# ML estimates for real and hypothetical materials (not simulated directly)

Q: What does ML-r2SCAN meta-GGA give for CaMg6CdO8 (P21)?
A: The electronic permittivity by r2SCAN is 3.30.

Task: estimate the ML-HSE06, on the structure from r²SCAN+U result for Pr2SiO4Te (C2/c).
Answer: electronic permittivity 4.97

Task: estimate the ML-r2SCAN meta-GGA result for AuO₄Sc₂Zn (P2/m).
Answer: electronic permittivity by r2SCAN 6.32

Q: What does ML-r2SCAN meta-GGA give for F₃MgNa (R3m)?
A: The electronic permittivity is 1.90.